Predictions of a model fitted to DFT for materials that may not exist (not calculations)

Sc₂Mo₃N [Pm] | ML-r2SCAN | resistivity times mean free path: 18 ×10⁻¹⁶ Ω m²
Sn₃As₂Se₆ [P3̄] | ML-r²SCAN+rVV10 | resistivity times mean free path: 601 ×10⁻¹⁶ Ω m²
Ta₃V₂SnN₅ [P4/mbm] | ML-r2SCAN | resistivity times mean free path: 21 ×10⁻¹⁶ Ω m²
BaInGa₂FeAsIr₃ [P1] | ML-r2SCAN | resistivity times mean free path: 36 ×10⁻¹⁶ Ω m²
Mg₆ZrIn₁₁Ga₃Pd [Pmm2] | ML-r2SCAN | resistivity times mean free path: 16 ×10⁻¹⁶ Ω m²
Sr₂Pd₄Se₃Ge [P4̄m2] | ML-r2SCAN | resistivity times mean free path: 20 ×10⁻¹⁶ Ω m²
FeI₆Ag [P4/mmm] | ML-r2SCAN | resistivity times mean free path: 39 ×10⁻¹⁶ Ω m²
ZrNbAl₂ [Pnma] | ML-r2SCAN | resistivity times mean free path: 22 ×10⁻¹⁶ Ω m²
Y₈ZrIn₃Ir₂Pt [P4̄m2] | ML-r2SCAN | resistivity times mean free path: 29 ×10⁻¹⁶ Ω m²
Th7Mg3 [P63mc] | ML-r2SCAN | resistivity times mean free path: 25 ×10⁻¹⁶ Ω m²
Mg2Nb2Pt4Y [I4/mmm] | ML-r2SCAN | resistivity times mean free path: 14 ×10⁻¹⁶ Ω m²
Mg₂Pd₂Au₇ [Immm] | ML-r2SCAN | resistivity times mean free path: 14 ×10⁻¹⁶ Ω m²
TlSn2TeSe2 [Imm2] | ML-r²SCAN+rVV10 | resistivity times mean free path: 33 ×10⁻¹⁶ Ω m²
As₉I₂ [P2₁/m] | ML-r²SCAN+rVV10 | resistivity times mean free path: 68 ×10⁻¹⁶ Ω m²
La₂NiZn [I4/mmm] | ML-r2SCAN | resistivity times mean free path: 14 ×10⁻¹⁶ Ω m²
LaZr₂Pd₂Sn₂ [R3̄m] | ML-r2SCAN | resistivity times mean free path: 35 ×10⁻¹⁶ Ω m²
MoRuB4 [P-6m2] | ML-r2SCAN | resistivity times mean free path: 12 ×10⁻¹⁶ Ω m²
Sc6Sb3As2Te [C2/m] | ML-r2SCAN | resistivity times mean free path: 33 ×10⁻¹⁶ Ω m²
Y₆Sn₅Zn [Cmmm] | ML-r2SCAN | resistivity times mean free path: 26 ×10⁻¹⁶ Ω m²
LaMg4Zn2 [R-3m] | ML-r2SCAN | resistivity times mean free path: 17 ×10⁻¹⁶ Ω m²
Cu₃As₂Au₄ [C2/m] | ML-r2SCAN | resistivity times mean free path: 17 ×10⁻¹⁶ Ω m²
Mg₁₂In₄Ag₄BiAu₈ [P6̄2m] | ML-r2SCAN | resistivity times mean free path: 17 ×10⁻¹⁶ Ω m²
Fe₆PdPt₅ [Immm] | ML-r2SCAN | resistivity times mean free path: 10 ×10⁻¹⁶ Ω m²
Au4Ag3 [I4/mmm] | ML-r2SCAN | resistivity times mean free path: 10 ×10⁻¹⁶ Ω m²